Machine-learning estimates, not calculations

Q: What does ML-estimated HSE06 hybrid DFT give for the Be–F complex (Be_i–F_i) in silicon?
A: The binding energy (positive if they attract) (Be_i(0) + F_i(-1) → Be_i–F_i(-1)) is 0.75 eV.

Q: What does surrogate HSE06 hybrid DFT give for the Li–Na complex (Li_Ga–Na_Ga) in gallium nitride (remark: shallow levels aren't counted)?
A: The transition level above valence band (-3/-4) is 2.76 eV.

Q: What does surrogate HSE06 hybrid DFT give for the Fe–O complex (Fe_i–O_i) in o-hafnia (Pca21, no. 29) (remark: shallow levels aren't counted)?
A: The transition level above valence band (+2/+1) is 1.9 eV.

Task: estimate the estimated HSE06 hybrid DFT result for the Ge–Mg complex (Ge_Hf–Mg_Hf) in monoclinic ordered Hf0.5Zr0.5O2 (Pc, no. 7) (chemically ordered alloy).
Answer: binding energy (positive if they attract) (Fermi level at the host's own trapped hole's level) 0.57 eV

Q: What does ML-estimated HSE06 hybrid DFT give for the Ca–Ta complex (Ca_Al–Ta_Al) in corundum (aluminum oxide)?
A: The binding energy (positive if they attract) (Ca_Al(-1) + Ta_Al(0) → Ca_Al–Ta_Al(-1)) is 0.27 eV.

Q: What does surrogate HSE06 hybrid DFT give for the Ga–Mn complex (Ga_Zr–Mn_i) in monoclinic zirconium dioxide?
A: The binding energy (positive if they attract) (Ga_Zr(-1) + Mn_i(+3) → Ga_Zr–Mn_i(+2)) is 1.59 eV.

Q: What does ML-HSE06 hybrid DFT give for the S–Y complex (S_O–Y_Si) in α-quartz silica (P3221, no. 154) (remark: shallow levels aren't counted)?
A: The transition level above valence band (+4/+3) is 0.33 eV.

Task: estimate the ML-estimated HSE06 hybrid DFT result for the Cu–F complex (Cu_i–F_i) in 4H-silicon carbide (remark: shallow levels aren't counted).
Answer: transition level above valence band (0/-2) 3.13 eV

Q: What does ML-predicted HSE06 hybrid DFT give for the Mg–K complex (Mg_Ga–K_i) in gallium phosphide?
A: The binding energy (positive if they attract) (Mg_Ga(-1) + K_i(+1) → Mg_Ga–K_i(0)) is 0.52 eV.

Q: What does ML-predicted r2SCAN meta-GGA give for diffusion of W-site Cd via W vacancies in tungsten?
A: The migration barrier is 2.1 eV.

Task: estimate the ML-HSE06 hybrid DFT result for Cl on O's site next to Ga on Ti's site in anatase TiO2 (I41/amd).
Answer: binding energy (positive if they attract) (between neutral defects) 3.51 eV

Task: estimate the ML-HSE06 hybrid DFT result for Ag on Mg's site next to As on O's site in MgO (Fm-3m) (remark: shallow levels aren't counted).
Answer: transition level above valence band (+1/0) 1.96 eV

Task: estimate the ML-estimated HSE06 hybrid DFT result for the H–Li complex (H_i–Li_i) in gallium arsenide (remark: shallow levels aren't counted).
Answer: transition level below conduction band (+2/0) 0.96 eV

Task: estimate the ML-predicted HSE06 hybrid DFT result for the In–Te complex (In_Ga–Te_O) in monoclinic gallium(III) oxide.
Answer: binding energy (positive if they attract) (In_Ga(0) + Te_O(+2) → In_Ga–Te_O(+2)) 0.03 eV

Task: estimate the ML-estimated HSE06 hybrid DFT result for the In–Co complex (In_Al–Co_i) in aluminum nitride.
Answer: binding energy (positive if they attract) (In_Al(0) + Co_i(+1) → In_Al–Co_i(+1)) 0.04 eV

Task: estimate the ML-estimated r2SCAN meta-GGA result for diffusion of N-site Br via N vacancies in hexagonal boron nitride (P63/mmc, no. 194) (+1 charge state).
Answer: migration barrier 5.85 eV

Task: estimate the ML-estimated r2SCAN meta-GGA result for diffusion of Ir-site Nb via Ir vacancies in iridium.
Answer: migration barrier 2.44 eV

Task: estimate the surrogate HSE06 hybrid DFT result for the Mg–Re complex (Mg_Zn–Re_Zn) in monoclinic IGZO (P2/m, no. 10) (chemically ordered alloy) (remark: shallow levels aren't counted).
Answer: transition level above valence band (+3/+2) 1.67 eV

Task: estimate the ML-predicted HSE06 hybrid DFT result for the As–Ge complex (As_Zn–Ge_Zn) in zinc selenide (remark: shallow levels aren't counted).
Answer: transition level above valence band (+1/-1) 1.79 eV

Q: What does estimated HSE06 hybrid DFT give for the Hf–S complex (Hf_Ti–S_O) in tetragonal STO (I4/mcm, no. 140) (remark: shallow levels aren't counted)?
A: The transition level above valence band (+4/+2) is 1.28 eV.

Q: What does surrogate r2SCAN meta-GGA give for diffusion of interstitial Mn in orthorhombic disilicon dinitride oxide (Cmc21, no. 36) (+1 charge state)?
A: The migration barrier is 0.34 eV.

Task: estimate the ML-predicted HSE06 hybrid DFT result for the B–B complex (B_Be–B_Be) in alpha-beryllium oxide (remark: shallow levels aren't counted).
Answer: transition level above valence band (-3/-4) 8.9 eV

Task: estimate the surrogate HSE06 hybrid DFT result for interstitial F next to interstitial vanadium (V, which isn't a vacancy) in zinc-blende SiGe (F-43m) (an ordered alloy).
Answer: binding energy (positive if they attract) (F_i(-1) + vanadium_i(+1) → F_i–vanadium_i(0)) 0.81 eV

Q: What does ML-HSE06 hybrid DFT give for the F–Co complex (F_O–Co_i) in C-type scandia?
A: The binding energy (positive if they attract) (F_O(+1) + Co_i(+1) → F_O–Co_i(+2)) is -0.15 eV.